Estimated by a model fitted to DFT

cubic Cu3NbS4(110)/hexagonal NaO(10-10) stack; ML-r2SCAN+rVV10; work of separation: 0.9 J/m^2
cubic Cu3Au(100)/orthorhombic Sc2Se3(001) stack; ML-r2SCAN+rVV10 (remark: this method failed a lab check: work of separation); work of separation: 1.34 J/m^2
Be(0001) on TiSi2(111) (C54 structure); ML-r2SCAN+rVV10 (remark: this method has passed no lab check, and failed one on pairs that react); work of separation: 1.94 J/m^2
cubic HfC(100)/L10 NbIr(100) stack; ML-r2SCAN+rVV10; work of separation: 3.8 J/m^2
hexagonal ScB2(0001)/tetragonal Zr3Te(110) stack; ML-r2SCAN+rVV10; work of separation: 7.52 J/m^2
fcc Pd(111)/orthorhombic TiSi(110) stack; ML-r2SCAN+rVV10; work of separation: 4.09 J/m^2
cubic PtSn2(110)/rhombohedral NiS(11-20) stack; ML-r2SCAN+rVV10; work of separation: 1.07 J/m^2
Pm-3m MgPd(110) on P-62m NaO(10-10); ML-r2SCAN+rVV10 (remark: this method failed a lab check: work of separation); work of separation: 1.34 J/m^2
cubic LuMg(100)/hexagonal CrSb(10-10) stack; ML-r2SCAN+rVV10; work of separation: 2.52 J/m^2
hexagonal CrSb(10-10)/cubic ZnAl2O4(110) stack; ML-r2SCAN+rVV10 (remark: this method failed a lab check: work of separation); work of separation: 1.25 J/m^2
D03 Fe3Al(100)/cubic Ge(110) stack; ML-r2SCAN+rVV10 (remark: this method failed a lab check: work of separation); work of separation: 3.07 J/m^2
Pm-3n V3Ge(111) on P-3m1 Co2AlSi2(0001); ML-r2SCAN+rVV10; work of separation: 4.7 J/m^2
tetragonal Ta2Si(101)/cubic Mo3Ge(100) stack; ML-r2SCAN+rVV10; work of separation: 4.89 J/m^2
CaCu5-type YCo5(0001)/hexagonal MnSb(10-10) stack; ML-r2SCAN+rVV10; work of separation: 2.77 J/m^2
rock-salt GdSb(100)/orthorhombic In4Se3(010) stack; ML-r2SCAN+rVV10 (remark: this method failed a lab check: work of separation); work of separation: 0.43 J/m^2
L12 ScRh3(111)/tetragonal W5Si3(101) stack; ML-r2SCAN+rVV10; work of separation: 4.75 J/m^2
tetragonal RbN3(112)/chalcopyrite CuAlTe2(110) stack; ML-r2SCAN+rVV10; work of separation: 0.39 J/m^2
cubic LaTe(100)/fcc Rh(111) stack; ML-r2SCAN+rVV10; work of separation: 2.65 J/m^2
TiSi2(111) (Fddd)/orthorhombic Cu3Ge(001) stack; ML-r2SCAN+rVV10; work of separation: 2.15 J/m^2
hexagonal Re(10-10)/fcc Rh(100) stack; ML-r2SCAN+rVV10; work of separation: 5.75 J/m^2
orthorhombic Ti6Ge5(010)/tetragonal NbAs(001) stack; ML-r2SCAN+rVV10; work of separation: 3.89 J/m^2
MoSi2-type OsAl2(101)/rutile CoF2(100) stack; ML-r2SCAN+rVV10; work of separation: 2.16 J/m^2
β′-NbRu(110)/cubic Laves phase PrPt2(111) stack; ML-r2SCAN+rVV10; work of separation: 3.55 J/m^2
hexagonal Tm(0001)/orthorhombic CaTi2O4(001) stack; ML-r2SCAN+rVV10; work of separation: 2.58 J/m^2
tetragonal Sn(100)/monoclinic AlWO4(20-1) stack; ML-r2SCAN+rVV10 (remark: this method failed a lab check: work of separation); work of separation: 0.73 J/m^2
λ-LaBO3(100)/trigonal HfSe2(0001) stack; ML-r2SCAN+rVV10; work of separation: 0.36 J/m^2
orthorhombic CaBr2(010)/rhombohedral CdCN2(01-12) stack; ML-r2SCAN+rVV10; work of separation: 0.42 J/m^2
Fm-3m Ir(100) on Fm-3m NaF(100); ML-r2SCAN+rVV10 (remark: this method failed a lab check: work of separation); work of separation: 0.41 J/m^2
α-W(110)/olivine-type Ca2GeO4(100) stack; ML-r2SCAN+rVV10 (remark: this method failed a lab check: work of separation); work of separation: 0.96 J/m^2
hexagonal Nb2AlC(10-10)/hcp Lu(0001) stack; ML-r2SCAN+rVV10; work of separation: 2.64 J/m^2
cubic MgAu(110)/rhombohedral SrCN2(01-12) stack; ML-r2SCAN+rVV10 (remark: this method failed a lab check: work of separation); work of separation: 0.75 J/m^2
pyrite-type CuS2(100)/cubic MgRh2O4(100) stack; ML-r2SCAN+rVV10 (remark: this method failed a lab check: work of separation); work of separation: 2.02 J/m^2